# Values estimated by a neural network for possibly hypothetical materials (not simulated directly)

Formula; Symmetry; System; Theory; Remark; Result
Sc3Ga2Cu3; P4/mmm; -; ML-DFT-r2SCAN; -; formation energy from the elements -0.40 eV atom⁻¹
Cu2BeSnS4; I-42m; -; ML-r2SCAN, quasi-harmonic to first order; -; direction-averaged linear expansion coefficient αL(300 K) computed with the r2SCAN functional 9.7 ×10⁻⁶ K⁻¹
TaWMo2(111) surface; Fm-3m; -; ML-DFT-r2SCAN; -; work function 3.88 eV
AlAsP (P fraction 0.5)/Al0.125Ga0.875As0.75P0.25 heterojunction, coherently strained to (001)-oriented GaSb; -; -; ML-HSE06+SOC; this method failed a lab check; hole barrier from AlAs0.5P0.5 into Al0.125Ga0.875As0.75P0.25 -0.50 eV
Pnma Bi2S3 (100) covered by I41md NbAs (001); -; -; ML-r2SCAN+rVV10 with HSE06 band edges; this method failed a lab check; n-type barrier height 0.21 eV
LiBiS2; Pnma; -; ML-r2SCAN and r2SCAN+rVV10; -; static k value 26.2
CuFeO2F; P4/nmm; -; ML-DFT-HSE06; -; estimated bandgap energy 2.63 eV
Al0.5Zr0.5O1.27N0.32/3C-SiC; -; -; ML-r2SCAN with hybrid band edges; "a learned potential made the glass; this method failed a lab check"; conduction band offset (Al0.5Zr0.5O1.27N0.32 relative to 3C-SiC) 1.82 eV
C2/m Ga2O3 (100) with a Pm-3m KTaO3 (100) overlayer; -; -; ML-r2SCAN+rVV10 with HSE06 band edges; -; hole barrier from KTaO3 into Ga2O3 -0.01 eV
Cu3Au (111)/polar orthorhombic hafnia-type HfO2 (210) stack; -; -; ML-r2SCAN+rVV10 with HSE06 band edges; -; n-type barrier height 2.84 eV
Co4Si10Ni6Rh5; Pm; -; ML-DFT-r2SCAN; -; formation energy from the elements -0.56 eV atom⁻¹
Pnma Sb2Se3(100) on R-3m RbSmS2(10-14); -; -; ML-r2SCAN+rVV10; this method failed a lab check; ideal work of separation 0.33 J/m²
CaYCo2Al4; P21/m; -; ML-DFT-r2SCAN; -; plasma frequency 2.97 eV
BaGaSbO; P63mc; -; ML-DFT-r2SCAN; -; effective hole mass 0.41 mₑ
Ca7YCo8C32; P63/mcm; -; ML-r2SCAN, quasi-harmonic to first order; -; direction-averaged linear expansion coefficient αL(300 K) computed with the r2SCAN functional 7.1 ×10⁻⁶ K⁻¹
TiPdGe on Ge(110); -; -; ML-r2SCAN with HSE06 band edges; this method failed a lab check; n-type barrier height 0.53 eV
InAs/Al0.4375Ga0.5625As on Si0.96875Sn0.03125(001); -; -; ML-HSE06+SOC; this method failed a lab check; hole barrier from InAs into Al0.4375Ga0.5625As 0.58 eV
MgTe2Ag2; I4/mmm; -; ML-r2SCAN+rVV10; -; estimated bandgap energy 0.41 eV
RuGaSiS4; I-4; (100) surface; an ML model of the study of adsorption in HSE06 (starting from r2SCAN's structures); -; CO adsorption energy (HSE06) -1.28 eV
Ho4Ge5Si2; P2/m; -; ML-DFT-HSE06; 4f levels left out; estimated bandgap energy 0.00 eV
Ru (0001)/NaF (001) stack; -; -; ML-r2SCAN+rVV10 with HSE06 band edges; -; n-type barrier height 4.35 eV
Pmc21 AlInN2(100) [wurtzite (11-20)] on Pnma IrSi(011); -; -; ML-r2SCAN+rVV10; this method failed a lab check; ideal work of separation 2.77 J/m²
Hf3TiCr8; P3m1; -; ML-DFT-r2SCAN; -; electrical resistivity at 300 K 44.0 μΩ·cm
amorphous Al76Si20P4 oxide; -; -; ML-r2SCAN+rVV10; a learned potential made the glass; Young's modulus 129 GPa